Surrogate-model predictions

P6/mmm ThNi2(10-11) on Fm-3m MgSe(100) by ML-estimated r²SCAN+rVV10 (remark: this method failed a lab check: work of separation) => interfacial work of separation 1.22 J/m2
hexagonal AuSn(10-10) on top of zircon-type CaCrO4(101) by ML-estimated r²SCAN+rVV10 (remark: this method failed a lab check: work of separation) => interfacial work of separation 0.63 J/m2
cubic YH2(110) on top of post-perovskite CaPtO3(110) by ML-estimated r²SCAN+rVV10 (remark: this method failed a lab check: work of separation) => interfacial work of separation 4.8 J/m2
tetragonal Mo5Si3(100) on top of rhombohedral Ga2O3(10-11) by ML-estimated r²SCAN+rVV10 (remark: this method failed a lab check: work of separation) => interfacial work of separation 3.04 J/m2
Im-3m Mo(100) on P-6m2 MoP(10-10) by ML-estimated r²SCAN+rVV10 => interfacial work of separation 5.19 J/m2
tetragonal Ba2ZnN2(001) on top of cubic CaO(100) by ML-estimated r²SCAN+rVV10 => interfacial work of separation 0.65 J/m2
tetragonal Ta5Si3(211) on top of cubic Fe(110) by ML-estimated r²SCAN+rVV10 => interfacial work of separation 4.2 J/m2
Au(111) on AlF3(10−10) (rhombohedral trifluoride structure) by ML-estimated r²SCAN+rVV10 (remark: this method failed a lab check: a work of adhesion's change between two substrates) => interfacial work of separation 0.22 J/m2
I4/mcm CuAl2(110) on C2/m Nb6C5(110) by ML-estimated r²SCAN+rVV10 => interfacial work of separation 2.89 J/m2
Pm-3m Ti3AlC(110) on P63/mmc Er(0001) by ML-estimated r²SCAN+rVV10 => interfacial work of separation 3.37 J/m2
cubic PdCu3(111) on top of cubic ZrMo2(111) by ML-estimated r²SCAN+rVV10 => interfacial work of separation 4.2 J/m2
orthorhombic Ni2Si(001) on top of rhombohedral LiPb(01-12) by ML-estimated r²SCAN+rVV10 => interfacial work of separation 2.29 J/m2